A fitted model's guesses for possibly hypothetical materials

When SrCoNiAs$_2$ (I$\bar{4}$m2) is calculated with ML-r2SCAN, quasi-harmonic to first order, the mean linear thermal expansion at 300 K by r2SCAN is 14 10⁻⁶/K.

We ran ML-r2SCAN, quasi-harmonic to first order on Y$_3$Pd$_{20}$P$_6$ (Fm$\bar{3}$m) and found that its mean linear thermal expansion at 300 K by r2SCAN is 14 10⁻⁶/K.

We ran ML-r²SCAN on Li$_3$CaY$_2$BiO$_8$ (Pnma) and found that its mean linear thermal expansion at 300 K is 14 ppm/K.

We ran ML-r2SCAN, quasi-harmonic to first order on Sn$_3$Ni$_2$Os$_4$ (Cmcm) and found that its mean linear thermal expansion at 300 K by r2SCAN is 9 10⁻⁶/K.